{"formula": "Ir3Ba gate on a-SiO2", "xc": "ML-r2SCAN", "remark": "a learned potential made the glass; this method failed a lab check", "effective work function [eV]": 3.03}
{"formula": "Li3Mn3V3Cu2O13", "sg": "Pnma, No. 62", "xc": "ML-r²SCAN+U", "remark": "without LO-TO splitting", "highest optical phonon frequency at Γ [cm⁻¹]": 852}
{"formula": "Cu2HgSiSe2S2", "sg": "Fmm2", "case": "P on Si's site", "xc": "ML-r²SCAN with HSE06 band edges", "remark": "further charges may be stable", "(+1/0) donor level above the valence band [eV]": 1.26}
{"formula": "Ba4SiGe3Sb2P6", "sg": "Pnma", "case": "(100) surface", "xc": "ML-r²SCAN+rVV10", "surface energy [J/m2]": 0.63}
{"formula": "RbLuYSbO6", "sg": "P-1, No. 2", "xc": "ML-r2SCAN", "bulk modulus [GPa]": 87}
{"formula": "glassy Si–As–Te–S (8 at.% Si, 41 at.% As, 17 at.% Te and 34 at.% S)", "xc": "ML-r²SCAN+rVV10", "remark": "a learned potential made the glass", "Young's modulus [GPa]": 17.1}
{"formula": "Ag2PtSiSe4", "sg": "Pmn2_1, No. 31", "xc": "ML-r²SCAN+rVV10", "predicted E_g [eV]": 0.34}
{"formula": "Sr6La2Al4O15", "sg": "C2, No. 5", "case": "Cl-on-O substitution (Cl_O)", "xc": "ML-DD-RSH-CAM", "remark": "further charges may be stable", "(+1/0) donor level above the valence band [eV]": 6.32}
{"formula": "BaTeS3", "sg": "Pnma, No. 62", "case": "Se-on-S substitution (Se_S)", "xc": "ML-HSE06", "remark": "further charges may be stable", "(+1/0) donor level above the valence band [eV]": 0.35}
{"formula": "Ca2TiSe4", "sg": "Immm, No. 71", "xc": "ML-r2SCAN", "ΔE_f [eV atom⁻¹]": -1.75}
{"formula": "Ba2CaAl2As4", "sg": "C2/m, No. 12", "case": "Si-on-As substitution (Si_As)", "xc": "ML-HSE06", "remark": "further charges may be stable", "(0/−1) acceptor level above the valence band [eV]": 0.21}
{"formula": "Fr2KBiF6", "sg": "Fm-3m", "case": "interstitial F", "xc": "ML-HSE06", "remark": "further charges may be stable", "(+1/0) donor level above the valence band [eV]": 0.57}
{"formula": "Y2Ge3Te6", "sg": "C2/m", "xc": "ML-r2SCAN", "optical dielectric constant calculated with r2SCAN": 16.5}
{"formula": "junction between In0.375Ga0.625As0.125Sb0.875 and GaAs0.625Sb0.375 on AlAs0.55Sb0.45(001)", "xc": "ML-HSE06 + spin-orbit coupling", "remark": "this method failed a lab check", "hole barrier from In0.375Ga0.625As0.125Sb0.875 into GaAs0.625Sb0.375 [eV]": 0.52}
{"formula": "SrCa3Y2Sb2O12", "sg": "P1, No. 1", "xc": "ML-r2SCAN", "optical dielectric constant calculated with r2SCAN": 3.70}
{"formula": "O-terminated diamond(110) covered by yttrium dicarbide", "xc": "ML-r2SCAN", "interface energy [J/m2]": -1.82}